These calculated values have been blurred a little, so none is exact

HfO2 (P21/c), As migration by the interstitial mechanism, monoclinic, charge +3 | approximate hybrid DFT (HSE06) | migration barrier (along [1 0 1]): 3.36 eV
4H-SiC (P63mc), S on C's site next to interstitial N | approximate hybrid DFT (HSE06) (remark: N_i can rearrange into a lower defect) | binding energy (positive if they attract) (between neutral defects): 1.59 eV
θ-Al2O3, Hf_Al–N_O pair | approximate hybrid DFT (HSE06) | transition level above valence band (+1/0): 1.93 eV